Predictions of a model fitted to DFT for real and hypothetical materials

ML-r2SCAN+U gives PbFr2O2 in P-1 a m_h of 2.85 mₑ.